Machine-learning estimates, not calculations

formula; space group; case; method; remark; result
InGaZnO4; P2/m; Sc on Zn's site next to Zr on In's site, an ordered alloy; ML-predicted HSE06; -; complex binding energy (positive = bound) for Sc(Zn)⁺¹ + Zr(In)⁺¹ -> (Sc(Zn)-Zr(In))⁺² -0.14 eV
ordered zinc-blende SiGe; -; Nb diffusing interstitially, +1 charge state; ML-predicted r2SCAN; -; migration barrier 1.81 eV
zinc-blende ZnS; F-43m; (Cl(S)–Zr(Zn)) defect complex; ML-predicted HSE06; -; complex binding energy (positive = bound) for E_F = E_v + E_g/2 -0.83 eV
monoclinic HfO2; P21/c; Lu on Hf's site next to P on O's site; surrogate HSE06; shallow levels aren't counted; (0/-2) charge transition level above the VBM 2.82 eV
gallium phosphide; -; (C(P)–Ta(Ga)) defect complex; estimated HSE06; shallow levels aren't counted; (+1/0) charge transition level above the VBM 1.25 eV
zinc oxide; -; (As(O)–Br(O)) defect complex; ML-estimated HSE06; shallow levels aren't counted; (+1/0) charge transition level above the VBM 1.32 eV
4H-silicon carbide; -; (Be(Si)–Ga(C)) defect complex; ML-estimated HSE06; -; complex binding energy (positive = bound) for Be(Si)⁰ + Ga(C)⁺² -> (Be(Si)-Ga(C))⁺² 2.95 eV
gallium arsenide; -; migration of the Na(Ga)–V(Ga) pair, -5 charge state; surrogate r2SCAN; -; migration barrier 2.11 eV
2H-WS2; P63/mmc; Ge on W's site next to Zr on W's site; ML-HSE06; -; complex binding energy (positive = bound) for Ge(W)⁻¹ + Zr(W)⁻¹ -> (Ge(W)-Zr(W))⁻² -0.01 eV
CuAu-I ordered InGaAs2; P-4m2; Sc on Ga's site next to a vacancy of In, an ordered alloy; ML-predicted HSE06; -; complex binding energy (positive = bound) for Sc(Ga)⁰ + V(In)⁰ -> (Sc(Ga)-V(In))⁰ 0.27 eV
wurtzite GaN; P63mc; Cd on Ga's site next to Zn on Ga's site; ML-estimated HSE06; shallow levels aren't counted; (-1/-2) charge transition level below the CBM 1.97 eV
rutile germanium dioxide; -; Ga diffusing interstitially, +3 charge state; surrogate r2SCAN; -; migration barrier 0.31 eV